Predictions of a model fitted to DFT for materials that may not exist (not calculations)

Within ML-r2SCAN+rVV10 with HSE06 band edges, P-3m1 Ni2In3(01-11) on Amm2 BaTiO3(100) (remark: this method failed a lab check) is found to have an electron barrier height of 0.2 eV.
a cubic V3Si(110) contact on tetragonal HgCdTe2(100) [zincblende (110)] was studied in ML-r2SCAN+rVV10 with HSE06 band edges (remark: this method failed a lab check), where its electron barrier height equals -0.4 eV.
Within ML-r2SCAN+rVV10 with HSE06 band edges, a hexagonal Cr2AlC(10-10) contact on trigonal ZrS2(0001) (remark: this method failed a lab check) is found to have an electron barrier height of 0.3 eV.
a monoclinic Ni3Sn4(001) contact on monoclinic Pb2O3(10-1) was studied in ML-r2SCAN+rVV10 with HSE06 band edges (remark: this method failed a lab check), where its electron barrier height equals 0.4 eV.